Machine-learning estimates, not calculations

| compound | method | remark | work of separation W_sep [J/m²] |
|---|---|---|---|
| Pnma YF3(010)/P213 FeSi(110) stack | surrogate r²SCAN+rVV10 | - | 0.38 |
| R-3m KYS2(10-14)/R-3c AlF3(10-14) stack | surrogate r²SCAN+rVV10 | - | 0.72 |
| I-4 Ti3Ge(101)/P21/c Mg3P2O8(011) stack | surrogate r²SCAN+rVV10 | this method failed a lab check: work of separation | 1.02 |
| Fm-3m Al(100)/P6/mmm ZrB2(11-20) stack | surrogate r²SCAN+rVV10 | - | 3.21 |
| I4/mmm TiGa3(001)/Fm-3m Pd(110) stack | surrogate r²SCAN+rVV10 | - | 4.41 |
| CuAu(101)/TiSi-terminated Ti5Si3(10−11) interface | surrogate r²SCAN+rVV10 | this method has passed no lab check, and failed one on pairs that react | 3.16 |
| Pnma LaYO3(110)/I-42d MgGeP2(100) stack | surrogate r²SCAN+rVV10 | - | 1.58 |
| Pm-3m LaSn3(111)/Fm-3m K2PdCl6(111) stack | surrogate r²SCAN+rVV10 | this method failed a lab check: work of separation | 1.14 |
| Fd-3m C(100)/R-3 BaSnF6(10-10) stack | surrogate r²SCAN+rVV10 | - | 0.43 |
| Pa-3 MgSe2(100)/I-42d ZnSnSb2(100) stack | surrogate r²SCAN+rVV10 | - | 0.48 |
| Immm Nb3B4(101)/Pm-3m YbHg(110) stack | surrogate r²SCAN+rVV10 | - | 2.67 |
| P6/mmm LaGa2(0001)/Fd-3m SrPd2(111) stack | surrogate r²SCAN+rVV10 | - | 2.14 |
| I-4 Zr3Te(110) on P63/mmc Ti(10-11) | surrogate r²SCAN+rVV10 | - | 3.82 |
| I4/m Ga2Te5(101)/Pnma LaFeO3(100) stack | surrogate r²SCAN+rVV10 | - | 0.93 |
| P41212 MgAs4(101) on F-43m AlAs(110) | surrogate r²SCAN+rVV10 | - | 0.97 |
| P63/mmc Pt2B(0001)/R-3m CuRhO2(10-14) stack | surrogate r²SCAN+rVV10 | this method failed a lab check: work of separation | 1.54 |
| I4/mmm NbGa3(001)/Pm-3m HoHg(111) stack | surrogate r²SCAN+rVV10 | - | 2.45 |
| I41md NbP(001) on F-43m GaP(110) | surrogate r²SCAN+rVV10 | this method failed a lab check: work of separation | 2.72 |
| Pmn21 Ag3PS4(010)/P-3m1 HfS2(0001) stack | surrogate r²SCAN+rVV10 | - | 0.29 |
| P63/mmc Pm(0001) on Pm-3n Nb3Pt(111) | surrogate r²SCAN+rVV10 | - | 3.49 |
| Be(0001)/CeO2(111) interface | surrogate r²SCAN+rVV10 | this method failed a lab check: a work of adhesion's change between two substrates | 1.79 |
| P6/mmm CoSn(10-10)/P63/m Nb3S4(11-20) stack | surrogate r²SCAN+rVV10 | - | 1.5 |
| P63/mmc MnSb(10-10)/P4/nmm LaCuOSe(100) stack | surrogate r²SCAN+rVV10 | this method failed a lab check: work of separation | 0.64 |
| P4/mmm MnPd(110)/P6/mmm NbAu2(10-10) stack | surrogate r²SCAN+rVV10 | - | 3.71 |
| Fm-3m ErAs(100)/Pnma SrRuO3(100) stack | surrogate r²SCAN+rVV10 | - | 2.13 |
| P-6m2 WC(10-10) on Pm-3m TiIr3(100) | surrogate r²SCAN+rVV10 | - | 5.67 |
| Pnnm Pd2B(101)/C2/m CuAl(10-1) stack | surrogate r²SCAN+rVV10 | - | 2.99 |
| P63/mmc Hf(0001)/R-3m PtTe(0001) stack | surrogate r²SCAN+rVV10 | - | 2.32 |
| Hf(0001)/Ta-terminated Ta2N(10−11) interface | surrogate r²SCAN+rVV10 | this method has passed no lab check, and failed one on pairs that react | 4.47 |
| Pm-3m YZn(100)/Pm-3n Mo3Si(100) stack | surrogate r²SCAN+rVV10 | - | 3.92 |
| P213 ZrOS(110) on Fd-3m Si(110) | surrogate r²SCAN+rVV10 | - | 1.56 |
| I4/m Nb5Te4(110)/Pm-3m Ni3Si(100) stack | surrogate r²SCAN+rVV10 | - | 2.5 |